ML estimates for materials that may not exist (not first-principles results):

[ML-DFT-r2SCAN] CaMgPt₂Sb₂ in P3̄m1, trigonal: shear modulus = 29.1 GPa
[ML-DFT-r2SCAN] TaRh₂ in P6₃/mmc, hexagonal: shear modulus = 81 GPa
[ML-DFT-r2SCAN] Na2In2TeS6 in C2/m: shear modulus = 23.4 GPa
[ML-r²SCAN+rVV10] YRhAg in Pnma, orthorhombic: shear modulus = 31.4 GPa
[ML-DFT-r2SCAN] cubic Laves phase PrPt₂: shear modulus = 68 GPa
[ML-DFT (LDA)] LiMgVO₄ in Cmcm, orthorhombic: shear modulus = 62 GPa
[ML-DFT-r2SCAN] MoCrAl in I4mm, tetragonal: shear modulus = 110 GPa
[ML-DFT-r2SCAN] La₅YMg₄ in P4/mmm, tetragonal: shear modulus = 19.1 GPa
[ML-DFT-r2SCAN] YPtV in Pnma, orthorhombic: shear modulus = 44.7 GPa
[ML-DFT-r2SCAN] Sr4Y8Te2Pd9S in Cmmm: shear modulus = 25.4 GPa
[ML-DFT-PBEsol] KCu11(PO4)4 in Cm: shear modulus = 18.9 GPa
[ML-r²SCAN+U] Mg₁₆ZrSi₁₅O₄₈ in P1, triclinic: shear modulus = 72 GPa
[ML-DFT-r2SCAN] CuZn₂InS₄ in Pmn2₁, orthorhombic: shear modulus = 31.4 GPa
[ML-DFT-PBEsol] LiFeIr₃Al in Amm2, orthorhombic: shear modulus = 117 GPa
[ML-DFT-r2SCAN] MgAl3ZrN5 in P21: shear modulus = 87 GPa
[ML-r²SCAN+rVV10] In₂Sn₃RuS₇ in P1, triclinic: shear modulus = 24.1 GPa
[ML-DFT-r2SCAN] LaPO₄ in I4₁/amd, tetragonal: shear modulus = 44.4 GPa
[ML-DFT-r2SCAN] Ti₅Co₄Ni in P4/mmm, tetragonal: shear modulus = 78 GPa
[ML-r²SCAN+rVV10] Ga₂O₂(SeO₃) in P3m1, trigonal: shear modulus = 43.0 GPa
[ML-DFT-PBEsol] Hf2Ta2B2C3 in P-3m1: shear modulus = 225 GPa
[ML-r²SCAN+rVV10] Hg3Cs4Se in R-3m: shear modulus = 6.5 GPa
[ML-DFT-r2SCAN] NiPt₂Al₆ in R3m, rhombohedral: shear modulus = 51 GPa
[ML-DFT-r2SCAN] TiCoGa₅ in I4/mmm, tetragonal: shear modulus = 62 GPa
[ML-DFT-r2SCAN] Mg₂ZrO₄ in I4̄, tetragonal: shear modulus = 48.5 GPa
[ML-DFT-r2SCAN] TaRhCu₄ in Cmcm, orthorhombic: shear modulus = 66 GPa
[ML-r²SCAN+rVV10] Ca₂Sc₂O₅ in P2₁/m, monoclinic: shear modulus = 62 GPa
[ML-DFT-r2SCAN] GaGe6Sb in P2: shear modulus = 45.9 GPa
[ML-r²SCAN+U] BaPb₂V₁₈O₄₈ in P1̄, triclinic: shear modulus = 26.7 GPa
[ML-DFT-r2SCAN] Ca₃Mg₄Si₄ in Immm, orthorhombic: shear modulus = 44.7 GPa
[ML-r²SCAN+U] MgMn₃TiO₈ in Cm, monoclinic: shear modulus = 61 GPa
[ML-DFT-r2SCAN] Co7Hf8VC16 in P-1: shear modulus = 152 GPa
[ML-DFT-r2SCAN] HPd₂In₂ in P3̄m1, trigonal: shear modulus = 39.0 GPa